Estimates for ideal, clean interfaces

| Formula | Functional | Remark | Work of separation [J/m²] |
|---|---|---|---|
| Fd-3m LaPt2(100) on I-42m Ag2ZnSnS4(001) | ML-estimated r2SCAN+rVV10 | this method failed a lab check: work of separation | 2.71 |
| bcc Li(100)/hexagonal NiAs(10-11) junction | ML-estimated r2SCAN+rVV10 | - | 2.22 |
| Pm-3m CoAl(100) on P6/mmm NbAu2(11-20) | ML-estimated r2SCAN+rVV10 | - | 5.27 |
| fcc Al(111)/tetragonal Dy2O2Te(103) junction | ML-estimated r2SCAN+rVV10 | this method failed a lab check: work of separation | 0.99 |
| fcc Cu(111)/trigonal SnS2(0001) junction | ML-estimated r2SCAN+rVV10 | this method failed a lab check: work of separation | 1.1 |
| cubic YPd3(100)/rock-salt ThSe(100) junction | ML-estimated r2SCAN+rVV10 | - | 2.83 |
| C15 YRh2(111)/cubic ZrRh3(111) junction | ML-estimated r2SCAN+rVV10 | - | 4.01 |
| orthorhombic CaAg(010)/orthorhombic SrSi6N8(010) junction | ML-estimated r2SCAN+rVV10 | this method failed a lab check: work of separation | 1.89 |
| monoclinic V2Se9(110)/hexagonal InGaO3(11-20) junction | ML-estimated r2SCAN+rVV10 | - | 0.42 |
| hexagonal Sr(10-11)/tetragonal Hf2Si(101) junction | ML-estimated r2SCAN+rVV10 | - | 1.51 |
| tetragonal Pd4Se(100)/tetragonal Cr5B3(001) junction | ML-estimated r2SCAN+rVV10 | - | 4.94 |
| C40 NbGe2(10-11)/orthorhombic ScAlN2(010) [wurtzite (10-10)] junction | ML-estimated r2SCAN+rVV10 | this method failed a lab check: work of separation | 1.86 |
| Pbcn W2C(101) on Fm-3m Co(110) | ML-estimated r2SCAN+rVV10 | - | 5.04 |
| P63/mmc Ti2GaC(0001) on P-3m1 Co2AlSi2(11-20) | ML-estimated r2SCAN+rVV10 | - | 4.45 |
| orthorhombic PtSi(100)/orthorhombic LaYO3(110) junction | ML-estimated r2SCAN+rVV10 | this method failed a lab check: work of separation | 2.17 |
| tetragonal InBi(102)/fcc Al(111) junction | ML-estimated r2SCAN+rVV10 | - | 0.75 |
| P-3m1 Ta2C(0001) on C2/m TaSb2(001) | ML-estimated r2SCAN+rVV10 | - | 4.33 |
| Fm-3m ZrB12(110) on P2/c InNbO4(010) | ML-estimated r2SCAN+rVV10 | this method failed a lab check: work of separation | 2.3 |
| L12 NbRh3(111)/hexagonal NbSi2(0001) junction | ML-estimated r2SCAN+rVV10 | - | 5.13 |
| hexagonal ZrNi3(10-11)/tetragonal ZrSiSe(001) junction | ML-estimated r2SCAN+rVV10 | - | 1.91 |
| Ca(001)–SrO(110) interface | ML-estimated r2SCAN+rVV10 | this method failed a lab check: a work of adhesion's change between two substrates | 1.29 |
| hexagonal Ti(10-10)/cubic Ge(110) junction | ML-estimated r2SCAN+rVV10 | this method failed a lab check: work of separation | 3.54 |
| tetragonal Ti5Te4(110)/orthorhombic Cu3Sn(100) junction | ML-estimated r2SCAN+rVV10 | - | 1.04 |
| Pm-3m ScPt3(100) on Fm-3m ZrC(100) | ML-estimated r2SCAN+rVV10 | - | 3 |